Estimated by a model fitted to DFT

Calculations on a fcc Rh (100)/L10 MnPt (110) junction with ML-estimated r2SCAN+rVV10 yield a work of separation of 4.55 J m⁻². With ML-estimated r2SCAN+rVV10, we obtain for a cubic Mo₃Ge (100)/orthorhombic NiSi (001) junction a work of separation of 4.26 J m⁻². With ML-estimated r2SCAN+rVV10, we obtain for an antiperovskite Sr₃BiN (110)/trigonal TiS₂ (0001) junction a work of separation of 1.16 J m⁻². Calculations on Pm-3m AuZn(100) on Pm-3m RbHgF3(110) with ML-estimated r2SCAN+rVV10 (remark: this method failed a lab check: work of separation) yield a work of separation of 2.15 J m⁻². With ML-estimated r2SCAN+rVV10, we obtain for P4/mmm NbIr(110) on P6/mmm HfB2(0001) a work of separation of 5.75 J m⁻². With ML-estimated r2SCAN+rVV10, we obtain for a hexagonal PtSn (101̄0)/hexagonal HfB₂ (112̄0) junction a work of separation of 2.79 J m⁻². With ML-estimated r2SCAN+rVV10, we obtain for an orthorhombic ScSi (111)/orthorhombic PdSi (101) junction a work of separation of 2.3 J m⁻². With ML-estimated r2SCAN+rVV10, we obtain for a delafossite PtCoO₂ (0001)/hexagonal AgCoO₂ (0001) junction (remark: this method failed a lab check: work of separation) a work of separation of 3.11 J m⁻². With ML-estimated r2SCAN+rVV10, we obtain for F-43m ScNiBi(110) on R-3c LaAlO3(11-20) a work of separation of 1.14 J m⁻². Calculations on a TiSi₂ (021) [Cmcm]/hexagonal Co (0001) junction with ML-estimated r2SCAN+rVV10 yield a work of separation of 3.68 J m⁻². With ML-estimated r2SCAN+rVV10, we obtain for a cubic TaN (100)/hexagonal NiSb (101̄1) junction a work of separation of 2.4 J m⁻². Calculations on P63/mmc Nb4AlC3(0001) on Cmce CoGe2(201) with ML-estimated r2SCAN+rVV10 yield a work of separation of 4.17 J m⁻². With ML-estimated r2SCAN+rVV10, we obtain for a cubic CsPbF₃ (110)/orthorhombic Sr₂Nb₂O₇ (010) junction a work of separation of 0.59 J m⁻². With ML-estimated r2SCAN+rVV10, we obtain for P6222 NbSi2(10-10) on Pm-3m NbRh3(110) a work of separation of 5.39 J m⁻². Calculations on an α-Al (111)/cubic ScPt₃ (110) junction with ML-estimated r2SCAN+rVV10 yield a work of separation of 4.57 J m⁻². Calculations on a tetragonal TaO₂ (100)/trigonal Ti₆O (0001) junction with ML-estimated r2SCAN+rVV10 yield a work of separation of 4.04 J m⁻². Calculations on a C15 MgCu₂ (111)/face-centered cubic Ag (100) junction with ML-estimated r2SCAN+rVV10 yield a work of separation of 2.38 J m⁻². Calculations on a rhombohedral Bi (011̄5)/MAX-phase Zr₂InN (0001) junction with ML-estimated r2SCAN+rVV10 yield a work of separation of 2.36 J m⁻². With ML-estimated r2SCAN+rVV10, we obtain for Ti(0001) on WO2(111) (tugarinovite structure) (remark: this method has passed no lab check, and failed one on pairs that react) a work of separation of 4.1 J m⁻². Calculations on I-42d AgGaSe2(101) on P-3m1 SnSe2(0001) with ML-estimated r2SCAN+rVV10 yield a work of separation of 0.27 J m⁻². Calculations on a hexagonal Cr₂AlC (101̄0)/rhombohedral PdCoO₂ (011̄2) junction with ML-estimated r2SCAN+rVV10 yield a work of separation of 2.59 J m⁻². Calculations on a tetragonal Cr₅B₃ (001)/fluorite-type PtIn₂ (111) junction with ML-estimated r2SCAN+rVV10 yield a work of separation of 3.07 J m⁻². With ML-estimated r2SCAN+rVV10, we obtain for an orthorhombic ZnGeN₂ (100)/rhombohedral B₆As (011̄2) junction a work of separation of 3.49 J m⁻². Calculations on a rhombohedral Sb (0001)/bcc Nb (110) junction with ML-estimated r2SCAN+rVV10 yield a work of separation of 1.84 J m⁻². With ML-estimated r2SCAN+rVV10, we obtain for an orthorhombic NiGe (101)/trigonal Nd₂O₂Se (0001) junction (remark: this method failed a lab check: work of separation) a work of separation of 1.27 J m⁻². Calculations on a hexagonal AlB₂ (0001)/orthorhombic Ti₃B₄ (001) junction with ML-estimated r2SCAN+rVV10 yield a work of separation of 4.04 J m⁻². Calculations on a trigonal CaMg₂Sb₂ (0001)/rhombohedral BaGeF₆ (112̄0) junction with ML-estimated r2SCAN+rVV10 yield a work of separation of 0.5 J m⁻². Calculations on a cubic SnF₃ (110)/cubic MgSe₂ (110) junction with ML-estimated r2SCAN+rVV10 yield a work of separation of 1.08 J m⁻². Calculations on a tetragonal ZrSiSe (001)/monoclinic Sb₂AsS₂ (201̄) junction with ML-estimated r2SCAN+rVV10 (remark: this method failed a lab check: work of separation) yield a work of separation of 0.34 J m⁻². Calculations on P63/mcm Hf5Ge3(10-10) on Fm-3m Rh2P(110) with ML-estimated r2SCAN+rVV10 yield a work of separation of 4.07 J m⁻². Calculations on P4mm BaTiO3(100) on Fdd2 PtF4(100) with ML-estimated r2SCAN+rVV10 yield a work of separation of 1.63 J m⁻². With ML-estimated r2SCAN+rVV10, we obtain for F-43m BeS(111)A on P-3m1 MgBr2(0001) a work of separation of 0.24 J m⁻².